Estimates, from a fitted model

# ML-estimated volume per atom [Å^3]
Cu2Si0.05Ge0.95O4: 10.89
RbON5H: 14.36
MgPH4C3N2O4: 10.48
P2_12_12_1 SrSiPb0.9Ba0.1O4: 14.81
SmCdAsO: 19.55
ClMn7O18V: 12.01
I4/mcm SrCu9Mo4: 14.42
K(OF3)2: 14.69
C6Se4N2OF: 16.44
RbHgBr3: 34.9
Li3HoCl6: 21.5
BaLa2Ga2O7: 14.11
TaFeTe2.7Se0.3: 24.7
Ru2HO2Cl3: 16.05
HAs2ClF4: 16.82
Sm0.05Eu0.95Al4: 21.5
Cu3As4H8N2O12F4: 10.75
Na2Sn(AsS3)2: 23.5
Yb3Mn4Ge4: 18.53
KFeCdP2O8: 13.16
P-1 Si4B2SnH2Pd4O18: 11.43
SiC4H12Cl4O2: 12.99
Sm2Re3P5: 16.85
KLiMnSO5: 12.85
Cs6GaAs3: 39.6
Li10H6Cl2O2Si3: 12.75
RbYO2: 16.95
CaH6In5O4: 14.42
CdH8C12Se2Si4F2: 13.58
BaLiAl0.94Fe0.06F6: 12.92
Ba3KRu2O9: 15.53
NaLu2RuO6: 11.89